{"compound": "Bi(0001)/BaO-terminated BaZrO3(001)", "method": "ML-r2SCAN+rVV10 with HSE06 band edges", "Schottky barrier Φ_n [eV]": 2.84}
{"compound": "Ir(001)/ZnTiO3(0001)", "method": "ML-r2SCAN+rVV10 with HSE06 band edges", "Schottky barrier Φ_n [eV]": 2.30}
{"compound": "Cr(110)/quartz-structured GeO2(0001)", "method": "ML-r2SCAN+rVV10 with HSE06 band edges", "Schottky barrier Φ_n [eV]": 0.93}
{"compound": "Mg(0001) on MgTiO3(10−14) (ilmenite structure)", "method": "ML-r2SCAN+rVV10 with HSE06 band edges", "Schottky barrier Φ_n [eV]": 0.65}
{"compound": "Ir(001)/B2O3(01−11)", "method": "ML-r2SCAN+rVV10 with HSE06 band edges", "Schottky barrier Φ_n [eV]": 4.08}
{"compound": "Ir(001) on Nb2O5(100) (B-type pentoxide structure)", "method": "ML-r2SCAN+rVV10 with HSE06 band edges", "Schottky barrier Φ_n [eV]": 0.94}
{"compound": "Pt3Sn(111)/LiTaO3(11−20)", "method": "ML-r2SCAN+rVV10 with HSE06 band edges", "Schottky barrier Φ_n [eV]": 1.82}
{"compound": "Fe(110)/CaO(110)", "method": "ML-r2SCAN+rVV10 with HSE06 band edges", "Schottky barrier Φ_n [eV]": 1.79}
{"compound": "Rh(001)/BeAl2O4(101)", "method": "ML-r2SCAN+rVV10 with HSE06 band edges", "Schottky barrier Φ_n [eV]": 4.92}
{"compound": "Na(110)/ZnTiO3(10−14)", "method": "ML-r2SCAN+rVV10 with HSE06 band edges", "Schottky barrier Φ_n [eV]": 0.65}
{"compound": "Cd(0001)/BaO(110)", "method": "ML-r2SCAN+rVV10 with HSE06 band edges", "Schottky barrier Φ_n [eV]": 0.68}
{"compound": "V(110)/ZnAl2O4(001)", "method": "ML-r2SCAN+rVV10 with HSE06 band edges", "Schottky barrier Φ_n [eV]": 1.70}
{"compound": "Al(001) on KMgF3(110) (cubic perovskite structure)", "method": "ML-r2SCAN+rVV10 with HSE06 band edges", "Schottky barrier Φ_n [eV]": 2.60}
{"compound": "Hf(0001)/SrMoO4(112)", "method": "ML-r2SCAN+rVV10 with HSE06 band edges", "Schottky barrier Φ_n [eV]": 0.68}
{"compound": "V(110)/corundum-structured In2O3(0001)", "method": "ML-r2SCAN+rVV10 with HSE06 band edges", "Schottky barrier Φ_n [eV]": -0.74}
{"compound": "Au(001)/Na2O(111)", "method": "ML-r2SCAN+rVV10 with HSE06 band edges", "Schottky barrier Φ_n [eV]": 2.60}